A fitted model's guesses (not calculations):

With ML-r2SCAN, we obtain for a neutral Nd-site vacancy in ScNdP [I4/mmm, no. 139] (μ_Nd at the Nd-rich limit) a formation energy E_f of 2.75 eV.
With ML-HSE06, we obtain for Ni₂Co₂Hf₂GeO₁₂ [P2₁2₁2₁, no. 19] a predicted VBM–CBM gap of 1.85 eV.
With ML-r2SCAN, we obtain for melt-quenched amorphous silicon magnesium oxynitride (Mg/(Si+Mg) = 0.42, N/(N+O) = 0.18) (remark: a learned potential made the glass) a DC dielectric constant of 7.48.
With ML-r2SCAN, we obtain for SnMg₄Ge₄As₆Te [F4̄3m, no. 216] an E_f of -0.34 eV/atom.
With ML-r2SCAN with HSE06's shift, we obtain for melt-quenched amorphous Sb₀.₃₆Te₀.₃₁P₀.₁₉Ga₀.₁₄ (remark: a learned potential made the glass; this method failed a lab check) a predicted Tauc bandgap Eg of 0.45 eV.
With ML-r2SCAN, we obtain for Cu3SnS4 [P-43m] a modulus of rigidity (G) of 28.2 GPa.
With ML-r2SCAN+rVV10, we obtain for BiCeK₂Se₄ [P2/m, no. 10] an effective hole mass of 29.2 m0.
With ML-RPBE, we obtain for the (10-10) surface of Cu3Pd13Sb16 [P-3m1] an Ead of H using RPBE of 0.06 eV.